Crystal, Symmetry, Functional, 550 nm reflectance [%]
tetragonal Al3AgAu4Ca2, P-4m2, ML-r²SCAN, 74.6
tetragonal Be2CaGe2, P4/nmm, ML-r²SCAN, 40.6